Machine-learning estimates, not calculations

Formula & Symmetry & Case & Functional & Remark & Result \\
\hline
rhombohedral perovskite LaAlO3 & - & Cl_{i}–V_{O} & ML-estimated HSE06 hybrid DFT & shallow levels aren't counted & E(1+/0) - E_VBM 4.22 eV \\
fluorite CaF2 & - & Li_{i}–Y_{Ca} & estimated HSE06 hybrid DFT & shallow levels aren't counted & E(2+/0) - E_VBM 8.01 eV \\
alpha-quartz SiO2 & P3221 & Na on Si's site next to interstitial K & ML-HSE06 hybrid DFT & shallow levels aren't counted & E(1−/2−) - E_VBM 3.81 eV \\
B4 ZnO & - & S_{O}–C_{Zn} & ML-HSE06 hybrid DFT & shallow levels aren't counted & E(2+/0) - E_VBM 2.12 eV \\